Surrogate-model predictions

Ca2PI (0001) covered by cubic La (100)
functional: ML-estimated r2SCAN+rVV10
remark: this method failed a lab check: work of separation
work of separation: 0.57 J/m²

NdS (100) covered by Pb (100)
functional: ML-estimated r2SCAN+rVV10
work of separation: 0.85 J/m²